Source of all values: a machine-learned model estimating the named method's output, not calculations or measurements. Some random noise has been added.

With exchange and correlation described by estimated hybrid DFT (HSE06), the binding energy of the added interstitial for the defect in diamond-cubic Ge (Fd-3m) made by adding an extra zirconium atom between lattice sites to the BiV cluster (remark: all defects neutral) is 2.6 eV.
The entry for a Zn–Br defect pair (Zn_i–Br_Si) in zinc-blende SiGe (F-43m, ordered alloy structure) records the estimated hybrid DFT (HSE06) Eb for neutral pair from neutral constituents (> 0 is attractive) as 2.66 eV.
Estimated hybrid DFT (HSE06) E_bind (energy released on pairing) for neutral defects for interstitial Ru next to interstitial Ta in zinc-blende SiGe (F-43m, an ordered alloy): 1.3 eV.
Modelling Bi on Si's site next to Fe on Si's site in zinc-blende SiGe (F-43m, an ordered alloy) with estimated hybrid DFT (HSE06), one finds that the complex binding energy for neutral pair from neutral constituents (positive if bound) is 1.61 eV.
System: a monovacancy with three Ga substituted in its first shell in diamond-cubic Ge after capturing one silver atom in an interstitial position; functional: estimated hybrid DFT (HSE06); interstitial trapping energy (energy before capture minus energy after, neutral charge states throughout): 3.6 eV.
System: the Ba-S pair (Ba_Si–S_Si) in zinc-blende Si0.5Ge0.5 (an ordered alloy); functional: estimated hybrid DFT (HSE06); binding energy (positive if they attract) (between neutral defects): 1.54 eV.
Estimated hybrid DFT (HSE06) puts the pair binding energy (neutral defects, energy cost of separating the pair) for a sulfur–lithium defect pair (S_Si–Li_Si) in diamond cubic Si at 3.5 eV.
Note on a pair made of a substitutional Sr atom and a substitutional Ti atom in α-germanium: Eb (neutral pair from neutral constituents, energy cost of separating the pair) with estimated hybrid DFT (HSE06) is about 2.10 eV.
For a complex of Pd at an interstitial site and substitutional W in diamond cubic silicon, the estimated hybrid DFT (HSE06) complex binding energy for neutral defects (energy cost of separating the pair) is about 2.83 eV.
The value we adopt for the estimated hybrid DFT (HSE06) complex binding energy for neutral pair from neutral constituents (> 0 is attractive) of the N–Ni complex (N(i)–Ni(Si)) in silicon is 1.4 eV.
Within estimated hybrid DFT (HSE06), the pair binding energy (neutral pair from neutral constituents, isolated defects minus complex) for an interstitial cobalt atom paired with an interstitial carbon atom in zinc-blende SiGe (an ordered alloy) comes to about 1.23 eV.
Estimated hybrid DFT (HSE06) puts the trapping energy (energy released when the neutral cluster binds one more neutral interstitial) for a cluster of three Be substituted next to a vacancy in Si after capturing the niobium interstitial at about 2.5 eV.
